Interstitial O in ScGaO3 in Pnma was studied in ML-HSE06 (remark: further charges may be stable), where its donor level (1+/0) above Ev equals 1.01 eV.

Within ML-r2SCAN+rVV10, Al4SnTe7 in Pmn21, No. 31 is found to have a predicted E_gap of 1.86 eV.

Within ML-r2SCAN+rVV10, RhPS4 in P-1 is found to have an effective mass of holes of 2.17 mₑ.

Within ML-HSE06, Al2OSSe in R-3m, No. 166 is found to have a high-frequency dielectric constant of 4.86.

Within ML-r2SCAN+rVV10, without spin-orbit coupling, over all directions, CaFHMg10O11 in R3m, No. 160 is found to have a conduction-band effective mass of 0.53 mₑ.

Within ML-r2SCAN+rVV10, SnSiSbTe glass (atomic ratio Sn:Si:Sb:Te = 15:23:9:53) (remark: a learned potential made the glass) is found to have a ΔE_form of -0.01 eV per atom.

H4KLiN2Ni6S2 in P21, No. 4 was studied in ML-r2SCAN, where its bulk modulus K equals 45.1 GPa.

CoGe2La in P21/m, No. 11 was studied in ML-r2SCAN, where its predicted E_gap equals 0.00 eV.

A (011)-oriented surface of F12MgSb2 in P-1, No. 2 was studied in ML-r2SCAN+rVV10, where its surface energy per unit area equals 0.30 J/m^2.

Within ML-r2SCAN+rVV10 with HSE06 band edges, Zn_{Se} in Se8Sn2Zr3 in C2/m, No. 12 (remark: further charges may be stable) is found to have an acceptor level (0/1−) above Ev of 0.90 eV.

Within an ML model of a dielectric-dependent hybrid with spin–orbit coupling, the interface of β-AlIn0.5Ga0.5O3 with β-(Al0.25Ga0.75)2O3 on a (−201) β-Ga2O3 substrate (remark: this method failed a lab check) is found to have a conduction band step from the first layer to the second layer of 0.04 eV.

GaPdSr2 in Amm2, No. 38 was studied in ML-r2SCAN+rVV10, where its predicted E_gap equals 0.00 eV.

Within ML-r2SCAN, W9Zn4O3 in P63/mmc is found to have a formation energy from the elements of -0.38 eV per atom.

Within ML-HSE06, As_{i} in As3GaIn2 in Imm2, No. 44 (remark: further charges may be stable) is found to have a donor level (1+/0) above Ev of 0.56 eV.

Within ML-r2SCAN, paired Ir-on-Ni and Ni-on-Ir antisites in Ac2IrNiO6 in C2/m, No. 12 (charge: 0) is found to have a close anti-site pair energy of 1.13 eV.

O8Pd3Zr in Pmn21, No. 31 was studied in ML-r2SCAN, where its isotropic average of the lattice thermal conductivity tensor at 300 K without isotopic disorder (phonon Boltzmann equation, r2SCAN meta-GGA) equals 21.2 W/(m·K).

P_{S} in BaS in Fm-3m, No. 225 was studied in ML-HSE06 (remark: further charges may be stable), where its acceptor level (0/1−) above Ev equals 1.67 eV.

TiBCH glass (atomic ratio Ti:B:C:H = 17:47:24:12, density 3.148 g/cm³) was studied in ML-r2SCAN+rVV10 (remark: a learned potential made the glass), where its ΔE_form equals 0.15 eV per atom.

La–Al–Ba–Zr–O glass (16.1 at.% La, 10.7 at.% Al, 10.3 at.% Ba, 4.1 at.% Zr and 58.8 at.% O) was studied in ML-r2SCAN with HSE06's shift (remark: a learned potential made the glass; this method failed a lab check), where its predicted Tauc gap equals 5.10 eV.

Ga3MnP10RbSr9 in P21/c, No. 14 was studied in ML-r2SCAN and HSE06, where its ε(0) equals 15.1.

RaSrAs6 in Cm was studied in ML-r2SCAN+rVV10, where its predicted E_gap equals 0.00 eV.

Ba4Br6GeHg in P21/c, No. 14 was studied in ML-r2SCAN, where its modulus of rigidity (G) equals 8.1 GPa.

Within ML-r2SCAN+rVV10, GaRhSe3 in Pnma, No. 62 is found to have a predicted E_gap of 1.24 eV.

Sn4As3 on Ge(111) was studied in ML-r2SCAN with HSE06 band edges (remark: this method failed a lab check), where its electron barrier height equals 0.57 eV.